Properties predicted by machine learning for materials that may not exist:

We ran ML-r²SCAN on tetragonal SrMg2V2O8 (space group #142) and found that its ΔE to next CB is 0.0 eV. We ran ML-r2SCAN+rVV10 on C15H11ClLiN3O4 (space group P-1) and found that its ΔE to next CB is 0.1 eV. We ran ML-r2SCAN+rVV10 on SnHfCl6 (space group R-3) and found that its ΔE to next CB is 0.0 eV. When KDy(SeO4)2 (space group P-1) is calculated with ML-r²SCAN, the ΔE to next CB is 1.0 eV. We ran ML-r2SCAN+rVV10 on Ag2YAlSe4 (space group Pmn21) and found that its ΔE to next CB is 0.2 eV. We ran ML-r²SCAN on Dy3Au3Sn4 (space group I-43d) and found that its ΔE to next CB is 0.1 eV. When tetragonal CaGeP2 (space group #122) is calculated with ML-r²SCAN, the ΔE to next CB is 0.2 eV. We ran ML-r²SCAN on monoclinic CsS2AtO8 (space group #12) and found that its ΔE to next CB is 0.8 eV. When tetragonal B2GaAs3 (space group #119) is calculated with ML-r2SCAN+rVV10, the ΔE to next CB is 0.1 eV. When triclinic ZnAl2TeS3 (space group #1) is calculated with ML-r2SCAN+rVV10, the ΔE to next CB is 0.4 eV. We ran ML-r²SCAN on Cs2MnH9 (space group P-62m) and found that its ΔE to next CB is 0.0 eV. When hexagonal calcium zinc oxysulfide (space group #169) is calculated with ML-r²SCAN, the ΔE to next CB is 0.9 eV. When Cs2SnGe3S2O4 (space group P-1) is calculated with ML-r2SCAN+rVV10, the ΔE to next CB is 0.4 eV. When tetragonal In2AlAs3 (space group #119) is calculated with ML-r2SCAN+rVV10, the ΔE to next CB is 0.9 eV. We ran ML-r²SCAN on tetragonal MgIn2F8 (space group #82) and found that its ΔE to next CB is 3.6 eV. When SrCaSi2S6 (space group C2/c) is calculated with ML-r2SCAN+rVV10, the ΔE to next CB is 0.2 eV.